A fitted model's guesses for real and hypothetical materials (not simulated directly):

Q: What does ML-r2SCAN give for a-IGZO (In:Zn:Ga = 65:31:4) (remark: a learned potential made the glass)?
A: The total dielectric constant (electronic + ionic) is 15.

Q: What does ML-r2SCAN give for a-Ti-B-Y-O (cation ratio Ti:B:Y = 38:38:24) (remark: a learned potential made the glass)?
A: The total dielectric constant (electronic + ionic) is 15.

Task: estimate the ML-r2SCAN result for a-Ti-Bi-Si-B-O (cation ratio Ti:Bi:Si:B = 38:36:16:10) (remark: a learned potential made the glass).
Answer: total dielectric constant (electronic + ionic) 21

Q: What does ML-r2SCAN give for a-Sn-Zn-Zr-In-O (cation ratio Sn:Zn:Zr:In = 45:44:6:5) (remark: a learned potential made the glass)?
A: The total dielectric constant (electronic + ionic) is 15.

Q: What does ML-r2SCAN give for amorphous In/Zr-doped SnO2 (19 cation % In and 2 cation % Zr) (remark: a learned potential made the glass)?
A: The total dielectric constant (electronic + ionic) is 15.

Task: estimate the ML-r2SCAN result for amorphous Hf50N42Al8 oxide (remark: a learned potential made the glass).
Answer: total dielectric constant (electronic + ionic) 13

Task: estimate the ML-r2SCAN result for amorphous Hf41La26Al19Nb14 oxide (remark: a learned potential made the glass).
Answer: total dielectric constant (electronic + ionic) 20

Q: What does ML-r2SCAN give for amorphous gallium-selenium-sulfur (25 at.% Ga, 9 at.% Se and 66 at.% S) (remark: a learned potential made the glass)?
A: The total dielectric constant (electronic + ionic) is 8.

Q: What does ML-r2SCAN give for a-Zr-Al-Hf-O (cation ratio Zr:Al:Hf = 39:33:28) (remark: a learned potential made the glass)?
A: The total dielectric constant (electronic + ionic) is 18.

Q: What does ML-r2SCAN give for amorphous Fe52Al48 oxide (remark: a learned potential made the glass)?
A: The total dielectric constant (electronic + ionic) is 12.

Q: What does ML-r2SCAN give for a-Zr23.5Si13.2O43N20.3 (remark: a learned potential made the glass)?
A: The total dielectric constant (electronic + ionic) is 18.

Q: What does ML-r2SCAN give for amorphous Zr/Sr-doped TiO2 (13 cation % Zr and 11 cation % Sr) (remark: a learned potential made the glass)?
A: The total dielectric constant (electronic + ionic) is 27.

Task: estimate the ML-r2SCAN result for a-Ga-Zn-O (cation ratio Ga:Zn = 61:39) (remark: a learned potential made the glass).
Answer: total dielectric constant (electronic + ionic) 12

Q: What does ML-r2SCAN give for amorphous Si67Co25Sn8 oxide (remark: a learned potential made the glass)?
A: The total dielectric constant (electronic + ionic) is 5.4.

Task: estimate the ML-r2SCAN result for a-B-Si-Li-O (cation ratio B:Si:Li = 41:31:28) (remark: a learned potential made the glass).
Answer: total dielectric constant (electronic + ionic) 5.0

Task: estimate the ML-r2SCAN result for amorphous Zn38Ge33Ga16W13 oxide (remark: a learned potential made the glass).
Answer: total dielectric constant (electronic + ionic) 10

Task: estimate the ML-r2SCAN result for a-Sn-In-Mg-O (cation ratio Sn:In:Mg = 53:41:6) (remark: a learned potential made the glass).
Answer: total dielectric constant (electronic + ionic) 15

Task: estimate the ML-r2SCAN result for amorphous Ge28Se51As21 (remark: a learned potential made the glass).
Answer: total dielectric constant (electronic + ionic) 11

Q: What does ML-r2SCAN give for a-Si-Ga-Y-W-O (cation ratio Si:Ga:Y:W = 29:24:24:23) (remark: a learned potential made the glass)?
A: The total dielectric constant (electronic + ionic) is 10.

Q: What does ML-r2SCAN give for amorphous Si64N36 at 2.482 g/cm³ (remark: a learned potential made the glass)?
A: The total dielectric constant (electronic + ionic) is 12.

Task: estimate the ML-r2SCAN result for amorphous Ga23Ge18Te59 (remark: a learned potential made the glass).
Answer: total dielectric constant (electronic + ionic) 19

Task: estimate the ML-r2SCAN result for amorphous titanium-antimony-selenium-sulfur (53 at.% Ti, 15 at.% Sb, 22 at.% Se and 10 at.% S) (remark: a learned potential made the glass).
Answer: total dielectric constant (electronic + ionic) 20

Q: What does ML-r2SCAN give for amorphous Se42W34Si15Hf9 oxide (remark: a learned potential made the glass)?
A: The total dielectric constant (electronic + ionic) is 9.

Q: What does ML-r2SCAN give for amorphous Y69Bi31 oxide (remark: a learned potential made the glass)?
A: The total dielectric constant (electronic + ionic) is 21.

Q: What does ML-r2SCAN give for a-Si19.4Al16.7B2.7O47.7N13.5 (remark: a learned potential made the glass)?
A: The total dielectric constant (electronic + ionic) is 6.6.

Task: estimate the ML-r2SCAN result for a-Ta-Ge-O (cation ratio Ta:Ge = 50:50) (remark: a learned potential made the glass).
Answer: total dielectric constant (electronic + ionic) 11

Task: estimate the ML-r2SCAN result for a-Ti-Al-Zr-Si-O (cation ratio Ti:Al:Zr:Si = 30:27:25:18) (remark: a learned potential made the glass).
Answer: total dielectric constant (electronic + ionic) 15

Q: What does ML-r2SCAN give for amorphous Si72Ga28 oxide (remark: a learned potential made the glass)?
A: The total dielectric constant (electronic + ionic) is 5.0.

Q: What does ML-r2SCAN give for amorphous Hf60Zr29Y11 oxide (remark: a learned potential made the glass)?
A: The total dielectric constant (electronic + ionic) is 21.

Task: estimate the ML-r2SCAN result for a-Ti-Ta-O (cation ratio Ti:Ta = 66:34) (remark: a learned potential made the glass).
Answer: total dielectric constant (electronic + ionic) 26

Q: What does ML-r2SCAN give for amorphous Si74Sn18Ge8 oxide (remark: a learned potential made the glass)?
A: The total dielectric constant (electronic + ionic) is 5.1.

Task: estimate the ML-r2SCAN result for amorphous silicon-nitrogen-oxygen (49 at.% Si, 47 at.% N and 4 at.% O, density 2.878 g/cm³) (remark: a learned potential made the glass).
Answer: total dielectric constant (electronic + ionic) 10